# Output of a DFT surrogate for known or invented materials (not simulated directly)

- Y3AuRh2 in Cmmm: ML-DFT (r2SCAN) elastic stiffness C33 153 GPa
- In1 Sc5 Sn3 in P6_3/mcm: ML-DFT (r2SCAN) imaginary part of the interband dielectric function at 1.5 eV 21.2
- P-4m2 InGaSb2(100) [zincblende (110)]/C2/c SnNb2O6(100) interface: ML-r2SCAN+rVV10 interface dipole barrier 0.29 eV
- H1 Li1 O3 S1 in P2_12_12_1: ML-DFT (r2SCAN) maximum thickness-mode electromechanical coupling coefficient k_t² 0.17 %